formula  symmetry  method  remark  highest-frequency Γ mode without LO–TO splitting [cm-1]
orthorhombic Cd(HF₂)₂  Fddd, orthorhombic  ML-DFT-r2SCAN  without LO-TO splitting  1891
orthorhombic PrAgTi₂O₆  Cmmm, orthorhombic  ML-r²SCANh  without LO-TO splitting  817
tetragonal MnAlZnCdF₁₁  P-4, tetragonal  ML-r²SCAN+U  without LO-TO splitting  694
monoclinic Sm(SO₄)(OH)  P2₁/c, monoclinic  ML-DFT-r2SCAN  without LO-TO splitting  3775
monoclinic C₅H₄  P2₁/m, monoclinic  ML-DFT-r2SCAN  without LO-TO splitting  3395
monoclinic NiTi₂O₂(VO₄)₂  P2₁/c, monoclinic  ML-r²SCAN+U  without LO-TO splitting  945
C7H8O3S  P212121  ML-r²SCAN+rVV10  without LO-TO splitting  3228
monoclinic ZnWO₃F₂  P2₁/m, monoclinic  ML-DFT-r2SCAN  without LO-TO splitting  996
NdBi3O6  R3  ML-r²SCANh  without LO-TO splitting  577
Tb₂Hf₂O₇ pyrochlore  -  ML-r²SCANh  without LO-TO splitting  806
orthorhombic LaZnPO  Pmn2₁, orthorhombic  ML-DFT-r2SCAN  without LO-TO splitting  463
CoNiP2C2O12  Cm  ML-r²SCAN+U  without LO-TO splitting  1487
hexagonal Re₂MoSr₂Se₄  P-6m2, hexagonal  ML-r²SCAN+rVV10  without LO-TO splitting  300
tetragonal Ba₂ZnSe₂F₂  P-4m2, tetragonal  ML-PBEsol+U  without LO-TO splitting  273
trigonal CoAl₂O₄  P3m1, trigonal  ML-r²SCAN+U  without LO-TO splitting  810
CaLaAlHfO6  P-1  ML-DFT-r2SCAN  without LO-TO splitting  777